Estimates, from a fitted model

Columns: ML-estimated work function [eV]; ML-estimated formation energy [eV per atom]; ML-estimated thermal conductivity λ [W/(m K)]; ML-estimated highest optical phonon frequency [cm⁻¹]
Y0.1Dy0.9 | 3.2 -0.06 7.8 136
SbIr | 4.9 -0.33 28 211
MgBaC₂O₃ | 3.9 -2.0 2.5 1575
La₂Zn₄Sr | 3.0 -0.33 9 169
Ge₁₁Pb₂O₂₁ | 5.5 -1.8 2.7 878
SbTeH₆C₂Cl₅ | 4.9 -0.41 0.9 2693
Cd₂Ge | 4.3 0.01 12 144
Ti₆O₅ | 3.4 -2.6 6.5 568
MoC (molybdenum monocarbide) | 5.0 -0.19 130 591
Ce₄As₂S₃ | 3.1 -2.1 1.7 259
CsAuCl₄ (cesium tetrachloroaurate) | 5.3 -1.1 0.69 375
Mg0.4Co0.6B | 4.4 -0.32 23 767
FeC18OF15 | 5.5 -0.9 2.5 1785
SnTe₂ (tin ditelluride) | 5.1 -0.21 1.7 173
Fe₃Al₈Sr₃ | 3.2 -0.27 3.9 347
AgSi₂ | 4.7 0.09 11 445
EuSbTeS₂ | 4.6 -1.1 0.9 279
SnSeO | 5.2 -1.1 5.3 538
CrPSe₄ | 4.9 -0.40 3.3 486
Cr₀.₂₈₈Rh₀.₀₇₂Ir₀.₅₈Se₂ | 5.1 -0.49 3.3 287
Se2Te | 5.0 -0.03 1.6 212
ZnAgSF | 5.6 -1.2 1.0 386
Ru₃NaGdS₈ | 4.7 -1.0 2.4 401
Os₀.₉Ru₀.₁ | 5.2 -0.04 90 228
SnSr₁₈Se₃S₁₆ | 3.5 -2.3 2.7 246
La0.35Sr2.65Al2S7 (I4/mmm) | 4.5 -1.9 0.9 516
As₂B₁₂Te₂F₂₁ | 5.2 -2.2 1.8 1428
Ga₂CaSi₂ | 3.9 -0.33 7.3 358
La₁.₁₆Sr₁.₈₄Mn₂O₇ | 4.1 -2.9 7.3 644
Cu0.75Ni0.25Ba | 2.5 -0.06 5.8 179
La₀.₂₇Sr₀.₇₃B₆ | 2.5 -0.45 20 1186
CuCNO | 5.3 -0.30 2.2 2295